crystal  functional  remark  result
InxGa1−xAs (x = 0.6875)–In0.4375Al0.5625As0.75Sb0.25 heterointerface grown on GaSb(001)  ML-HSE06 + spin-orbit coupling  this method failed a lab check  E_c(In0.4375Al0.5625As0.75Sb0.25) - E_c(In0.6875Ga0.3125As) 0.74 eV
InxGa1−xAs (x = 0.125)–ZnxCd1−xSe (x = 0.5625) heterointerface grown on Hg0.25Cd0.75S(001)  ML-HSE06 + spin-orbit coupling  this method failed a lab check  E_c(Zn0.5625Cd0.4375Se) - E_c(In0.125Ga0.875As) 0.12 eV